ML estimates for real and hypothetical materials.

Task: estimate the ML-r2SCAN result for Y2HfSnW2O12 in P-1, #2.
Answer: heat capacity per unit mass at constant volume and 298 K 0.331 kJ/(kg K)

Task: estimate the ML-r2SCAN+rVV10 result for Au6AsP3S2 in C2/m.
Answer: Young's modulus 54 GPa

Task: estimate the ML-r2SCAN result for USb (uranium antimonide) in Pm-3m, #221.
Answer: Debye temperature T_D 193 K

Q: What does ML-r2SCAN+rVV10 give for CrW3S8 in P-6m2 (at 300 K)?
A: The median phonon lifetime (heat-carrying modes) is 60 ps.

Task: estimate the ML-r2SCAN result for ordered SrGa0.75Al0.25 in Pmm2, #25.
Answer: interband contribution to ε_2 at 2 eV 11.7

Q: What does ML-r2SCAN give for InIrB4 in Pbam, #55?
A: The interband contribution to ε_2 at 2 eV is 13.6.

Q: What does ML-r2SCAN give for Mg12Mn2Ga2Ir3Au in P1, #1?
A: The universal elastic anisotropy (A_U) is 0.85.

Task: estimate the ML-r2SCAN+U result for Mn3V4Co3Si4Sb2O32 in R3, #146.
Answer: ρ 4.31 g/cc

Q: What does ML-r2SCAN give for Cu3BS4 in P-43m, #215?
A: The dip reflectance is 2.6 %.

Task: estimate the ML-r2SCAN result for Sc5In4Mo2 in P-3m1, #164.
Answer: d ln μ/d ln V of the magnetic moment μ 2.46

Q: What does ML-r2SCAN+rVV10 give for AuIn2Te in Pmn2_1, #31?
A: The DOS at E_F with SOC is 0.236 per eV per atom.

Task: estimate the ML-r2SCAN+U result for perovskite sodium nickel fluoride (at a temperature of 300 K).
Answer: frequency at 50% cumulative lattice thermal conductivity 70.3 cm-1

Q: What does ML-r2SCAN give for Mn3Pd4Zn in Fmmm, #69?
A: The average sound velocity is 2.96 km/s.

Q: What does ML-r2SCAN give for VMo2Ir3 in Pmmm?
A: The electrical resistivity times electron mean free path (ρ·λ) for transport along the best axis is 5.96 ×10⁻¹⁶ Ω m².

Q: What does ML-r2SCAN+U give for MnSn3O8 in P6_3mc, #186?
A: The energy span of the magnon dispersion is 5.7 meV.

Task: estimate the ML-r2SCAN result for TaSe4 in P4/mcc, #124.
Answer: average sound velocity 2.58 km/s

Task: estimate the ML-r2SCAN shifted to the HSE06 gap result for Cs2CuF8 in C2/m.
Answer: estimated onset–gap separation (E_onset − E_gap) 0.077 eV

Q: What does ML-r2SCAN give for LaNiMn in P-6m2?
A: The L* is 80.2.

Q: What does ML-r2SCAN give for Pd5Au10Si16 in R3m, #160?
A: The formation energy with SOC is -0.14 eV/atom.

Q: What does ML-r2SCAN shifted to the HSE06 gap give for Mg3B2N4 in Ibam?
A: The long-wavelength refractive index is 1.91.

Q: What does ML-r2SCAN give for RbGaHfO4 in Imma, #74 (at a temperature of 300 K)?
A: The anharmonic phonon line width in % of frequency (heat-capacity-weighted average) is 2.52.

Task: estimate the ML-r2SCAN result for Zr2Ir2Zn in Immm, #71.
Answer: longitudinal speed of sound 4.50 km/s

Task: estimate the ML-r2SCAN+rVV10 result for BaZrTe3 in Pnma.
Answer: volume 33.7 Å3/atom

Task: estimate the ML-r2SCAN result for LaSrNi4Si2 in P-6m2.
Answer: ρ 6.02 g/cc